Surrogate-model predictions

[ML-predicted r2SCAN+rVV10] Sn (100)/TiN (100) junction: interfacial work of separation = 1 J/m²
[ML-predicted r2SCAN+rVV10] TaO2 (101)/B6P (0001) junction (remark: this method failed a lab check: work of separation): interfacial work of separation = 3.5 J/m²
[ML-predicted r2SCAN+rVV10] TaN (10-10) [P-6m2]/LaCd (110) junction: interfacial work of separation = 2.2 J/m²
[ML-predicted r2SCAN+rVV10] Al (111)/YSi (001) junction: interfacial work of separation = 1.7 J/m²
[ML-predicted r2SCAN+rVV10] P63/mmc AuSn(10-11) on Cmcm LaRh(010): interfacial work of separation = 2.3 J/m²
[ML-predicted r2SCAN+rVV10] Pbam Ru5Si3(010) on Fm-3m Ni(100): interfacial work of separation = 4.3 J/m²
[ML-predicted r2SCAN+rVV10] TaN (10-11) [P-62m]/rhombohedral LaAlO3 (01-12) junction (remark: this method failed a lab check: work of separation): interfacial work of separation = 2.3 J/m²
[ML-predicted r2SCAN+rVV10] PtAl (100)/HfRu (100) junction: interfacial work of separation = 4 J/m²
[ML-predicted r2SCAN+rVV10] NiMnSb (100)/KTaO3 (100) junction (remark: this method failed a lab check: work of separation): interfacial work of separation = 1 J/m²
[ML-predicted r2SCAN+rVV10] Ti8C5 (01-12)/AlTi4N3 (0001) junction: interfacial work of separation = 3.9 J/m²
[ML-predicted r2SCAN+rVV10] Os (10-10)/V2AlC (10-10) junction: interfacial work of separation = 3.6 J/m²
[ML-predicted r2SCAN+rVV10] Ti2Se (100)/Nb5Se4 (110) junction: interfacial work of separation = 2.3 J/m²